# Surrogate-model predictions for real and hypothetical materials (not simulated directly)

With ML-r²SCAN, we obtain for Bi2Mg6O9 (space group P-1, No. 2) (at a temperature of 300 K) a κ_lat without phonon-isotope scattering of 4.7 W/m-K. Calculations on YSb3S6 (space group P21/m, No. 11) with ML-r²SCAN yield a mh of 1.19 m₀. With ML-r2SCAN, quasi-harmonic to first order, we obtain for CaCl2O2 (space group P-3m1, No. 164) a r2SCAN-calculated average linear thermal expansivity at T = 300 K of 29.0 10⁻⁶/K. With ML-r²SCAN, we obtain for BaNiGaSn (space group R3m, No. 160) a predicted bandgap energy of 0.00 eV.